Estimates for ideal, clean interfaces

## hexagonal tungsten carbide (101̄1)/tetragonal diplatinum silicide (100) interface
ML-estimated r2SCAN+rVV10 results
work of separation W_sep: 3.89 J m-2

## cubic silver (100)/orthorhombic Sr₂Sn (100) interface
ML-estimated r2SCAN+rVV10 results
remark: this method failed a lab check: work of separation
work of separation W_sep: 1.27 J m-2

## cubic platinum (111)/tetragonal silver gallium telluride (110) interface
ML-estimated r2SCAN+rVV10 results
remark: this method failed a lab check: work of separation
work of separation W_sep: 2 J m-2

## tetragonal zirconium dihydride (101)/cubic iron (100) interface
ML-estimated r2SCAN+rVV10 results
work of separation W_sep: 3.46 J m-2

## orthorhombic nickel diantimonide (010)/cubic YPt₂ (110) interface
ML-estimated r2SCAN+rVV10 results
work of separation W_sep: 2.38 J m-2

## orthorhombic SrSn (001)/orthorhombic strontium carbonate (001) interface
ML-estimated r2SCAN+rVV10 results
remark: this method failed a lab check: work of separation
work of separation W_sep: 0.81 J m-2

## cubic thorium mononitride (100)/tetragonal NbPd₃ (112) interface
ML-estimated r2SCAN+rVV10 results
work of separation W_sep: 2.75 J m-2

## tetragonal Sr₄As₂O (001)/cubic magnesium oxide (100) interface
ML-estimated r2SCAN+rVV10 results
work of separation W_sep: 0.46 J m-2

## tetragonal iron palladium (001)/orthorhombic strontium pyrotantalate (010) interface
ML-estimated r2SCAN+rVV10 results
remark: this method failed a lab check: work of separation
work of separation W_sep: 1.4 J m-2

## cubic gold (111)/orthorhombic gallium (100) interface
ML-estimated r2SCAN+rVV10 results
work of separation W_sep: 1.92 J m-2

## hexagonal cobalt (0001)/tetragonal Nb₂₁S₈ (110) interface
ML-estimated r2SCAN+rVV10 results
work of separation W_sep: 3.98 J m-2

## cubic magnesium indium sulfide (100)/cubic copper(I) bromide (100) interface
ML-estimated r2SCAN+rVV10 results
work of separation W_sep: 1.18 J m-2

## P63/mmc Hf3Al3C5(0001) on R-3m B13C2(0001)
ML-estimated r2SCAN+rVV10 results
work of separation W_sep: 3.37 J m-2

## cubic thorium mononitride (111)/hexagonal boron nitride (0001) interface
ML-estimated r2SCAN+rVV10 results
remark: this method failed a lab check: work of separation
work of separation W_sep: 0.55 J m-2

## orthorhombic Cu₃Sn (100)/cubic rhodium (100) interface
ML-estimated r2SCAN+rVV10 results
work of separation W_sep: 3.85 J m-2

## Pm-3m TmTl(100) on I4/mcm Ir3Si(001)
ML-estimated r2SCAN+rVV10 results
work of separation W_sep: 4.62 J m-2